Output of a DFT surrogate:

Task: estimate the ML-r2SCAN result for ZrSiB2 (Amm2).
Answer: ω_p,max 5.42 eV

Task: estimate the ML-r2SCAN result for CuMgSn (P63/mmc).
Answer: ρ × λ (worst axis) 13.9 ×10⁻¹⁶ Ω m²

Task: estimate the ML-r2SCAN+rVV10 with HSE06 band edges result for the Li interstitial in cadmium diarsenide (I4₁22) (defect formation energy minimized over growth conditions) (remark: further charges may be stable).
Answer: ΔE_f(q = +1) with the Fermi energy at the VBM -0.09 eV

Task: estimate the ML-r2SCAN+rVV10 and r2SCAN result for HfSiTe₄ (Cmc2₁).
Answer: ω_LO,max 338 1/cm

Q: What does ML-r2SCAN+rVV10 give for Cd(0001) bonded to Sn-terminated 211 MAX-type Zr₂SnC(0001) (remark: this method failed a lab check)?
A: The contact angle (CA) is 0 °.

Q: What does ML-r2SCAN give for Na₃NbS₄ (P4̄3m)?
A: The r2SCAN-calculated gap in the absence of spin-orbit effects is 3.24 eV.

Q: What does ML-r2SCAN+rVV10 with HSE06 band edges give for an Al monovacancy in Sc₄Al₆Te₁₀Se₂S₃ (P1̄) (defect formation energy minimized over growth conditions) (remark: further charges may be stable)?
A: The ΔE_f(q = +2) with the Fermi energy at the VBM is 1.52 eV.

Task: estimate the ML-HSE06 result for SrAgAs (I4₁md).
Answer: estimated band gap including spin-orbit coupling 0.39 eV